Properties predicted by machine learning for known or invented materials.

formula	functional	electron barrier [eV]
YVO4(110) with a Ce(111) overlayer	ML-r2SCAN+rVV10 with HSE06 band edges	0.3
BeO(10−10) with a Hf(0001) overlayer	ML-r2SCAN+rVV10 with HSE06 band edges	4.7
BiOCl(001) with a Co(0001) overlayer	ML-r2SCAN+rVV10 with HSE06 band edges	-0.1
polar orthorhombic hafnia-structured ZrO2(210) with a Cu(001) overlayer	ML-r2SCAN+rVV10 with HSE06 band edges	2.0
Cu2O(111) with a Pd(001) overlayer	ML-r2SCAN+rVV10 with HSE06 band edges	1.2
ZnWO4(010) with a NiAl(110) overlayer	ML-r2SCAN+rVV10 with HSE06 band edges	0.4
Sr-terminated SrHfO3(101) with a Co(0001) overlayer	ML-r2SCAN+rVV10 with HSE06 band edges	2.3
Sn-terminated SrSnO3(010) with an Ir(001) overlayer	ML-r2SCAN+rVV10 with HSE06 band edges	1.4